Surrogate-model predictions

With ML-estimated HSE06, we obtain for C on Te's site next to Mg on Cd's site in zinc-blende CdTe a reaction energy gain for C_Te(0) + Mg_Cd(0) → C_Te–Mg_Cd(0) of 0.32 eV.
With estimated HSE06, we obtain for the Hf_Sc-Ni_i complex in bixbyite Sc2O3 a fixed-charge binding energy for Hf_Sc(+1) + Ni_i(+2) → Hf_Sc–Ni_i(+3) of -0.52 eV.
Calculations on the Lu-on-Hf substitution paired with the N_i defect at nearest-neighbour distance in monoclinic HfO2 with ML-estimated HSE06 yield a binding energy (positive if they attract) (Lu_Hf(-1) + N_i(+2) → Lu_Hf–N_i(+1)) of 0.8 eV.
Calculations on Mg on C's site next to interstitial Mn in C in Fd-3m with estimated HSE06 yield an association energy for Mg_C(-2) + Mn_i(+1) → Mg_C–Mn_i(-1) of 4.02 eV.
Calculations on a nearest-neighbor pair of oxygen on the nitrogen site and aluminum replacing a silicon atom in beta-Si3N4 in P63/m with ML-estimated HSE06 yield a defect-pair binding energy for Al_Si(-1) + O_N(-1) → Al_Si–O_N(-2) of -0.38 eV.
Calculations on Na on the In sublattice next to Na at an interstitial site in bixbyite In2O3 with ML-estimated HSE06 yield a binding energy associated with Na_In(-2) + Na_i(+1) → Na_In–Na_i(-1) of 1.27 eV.
Calculations on the nearest-neighbour configuration of the P_Hf substitutional defect and one Be atom in place of a host Si atom in HfSiO4 in I41/amd with estimated HSE06 yield a fixed-charge binding energy for Be_Si(-2) + P_Hf(+1) → Be_Si–P_Hf(-1) of 1.41 eV.
With surrogate HSE06, we obtain for a nearest-neighbor pair of an iron atom at an interstitial site and sulfur replacing an oxygen atom in monoclinic ZrO2 a Fermi-level-dependent binding energy at mid-gap of 0.29 eV.